Estimated by a model fitted to DFT

Crystal & Method & Remark & Ideal work of separation [J/m^2] \\
\hline
P4/mbm V3B2(100) on Pm-3m RbGeI3(100) & surrogate r2SCAN+rVV10 & this method failed a lab check: work of separation & 2.04 \\
CoAl(110) on C(110) (diamond structure) & surrogate r2SCAN+rVV10 & this method failed its lab check & 4.72 \\
F-43m InP(111)A on P-3m1 Nd2O2S(0001) & surrogate r2SCAN+rVV10 & - & 1.02 \\
Ag(001) in contact with La$_2$SiO$_5$(−101) & surrogate r2SCAN+rVV10 & this method failed a lab check: a work of adhesion's change between two substrates & 0.71 \\
Fm-3m Rh(100) on Fm-3m ScB12(100) & surrogate r2SCAN+rVV10 & - & 5.44 \\
film of ZrC(100) on Zr$_9$S$_2$(001) & surrogate r2SCAN+rVV10 & - & 2.76 \\
NiAl(110) in contact with CoSi(110) & surrogate r2SCAN+rVV10 & this method has passed no lab check, and failed one on pairs that react & 2.79 \\
film of V$_2$AlC(0001) on Y$_4$C$_5$(010) & surrogate r2SCAN+rVV10 & - & 4.64 \\
film of Zn$_2$PN$_3$(100) on Na$_3$Sb(10-10) & surrogate r2SCAN+rVV10 & - & 0.74 \\
film of WB$_2$(0001) on Sr$_3$P$_2$O$_8$(01-15) & surrogate r2SCAN+rVV10 & this method failed a lab check: work of separation & 1.31 \\
film of Co$_2$B(101) on ZrC(100) & surrogate r2SCAN+rVV10 & - & 3.51 \\
film of YMg(111) on TmIn$_3$(100) & surrogate r2SCAN+rVV10 & - & 2.32 \\
film of BaAg$_2$(112) on Rb$_2$PtS$_2$(011) & surrogate r2SCAN+rVV10 & this method failed a lab check: work of separation & 0.61 \\
film of Sr$_2$Nb$_5$O$_9$(001) on ZnSnP$_2$(100) & surrogate r2SCAN+rVV10 & this method failed a lab check: work of separation & 1.07 \\
P4/mmm FePd(001) on F-43m ZnS(110) & surrogate r2SCAN+rVV10 & this method failed a lab check: work of separation & 1.86 \\
film of LaNbO$_4$(110) on MgO(100) & surrogate r2SCAN+rVV10 & - & 0.65 \\
film of ScB$_{12}$(100) on Zn$_3$Mo$_2$O$_9$(001) & surrogate r2SCAN+rVV10 & this method failed a lab check: work of separation & 1.84 \\
film of ZrGeTe$_4$(010) on K$_3$Bi(0001) & surrogate r2SCAN+rVV10 & - & 0.53 \\
film of tetragonal ZrO$_2$(101) on Cu$_3$AsS$_4$(010) & surrogate r2SCAN+rVV10 & - & 0.73 \\
film of hexagonal La(0001) on ZnO$_2$H$_2$(010) & surrogate r2SCAN+rVV10 & this method failed a lab check: work of separation & 1.93 \\
film of TbNiSb(100) on BaS(100) & surrogate r2SCAN+rVV10 & - & 1.26 \\
film of Li(100) on Ta(110) & surrogate r2SCAN+rVV10 & - & 1.97 \\
film of VTc(110) on GdAlO$_3$(100) & surrogate r2SCAN+rVV10 & this method failed a lab check: work of separation & 2.28 \\
CoAl(110) in contact with bixbyite-structured In$_2$O$_3$(110) & surrogate r2SCAN+rVV10 & this method failed a lab check: a work of adhesion's change between two substrates & 2.06 \\